| formula | space group | theory | result |
|---|---|---|---|
| Fd-3m C(110) on Cmc21 K2S3(100) | - | ML-r2SCAN+rVV10 with HSE06 band edges | CBO (C relative to K2S3) 2.2 eV |
| RbK2Bi2InS6 | P-3m1 | ML-r2SCAN+rVV10 shifted to the HSE06 gap | birefringence Δn at long wavelengths 0.21 |
| Sr3Te2S | P-3m1 | ML-r2SCAN+rVV10 shifted to the HSE06 gap | zero-frequency electronic refractive index 2.3 |
| Cu2BeGeSe2S2 | C2 | ML-r²SCAN | atomic volume 19 Å³ per atom |
| Y3Pd2Au | R-3c | ML-r²SCAN | visible transmittance T_vis at a film thickness of 10 nm 46 % |
| Nd2MnO2S2 | C2/m | ML-r2SCAN shifted to the HSE06 gap | Abbe no. 19 |
| Ni4B2S6O25 | P-1 | ML-r2SCAN+U shifted to the HSE06 gap | birefringence Δn at long wavelengths 0.016 |
| Ge6H12O | Pc | ML-r2SCAN+rVV10 shifted to the HSE06 gap | Abbe no. 18 |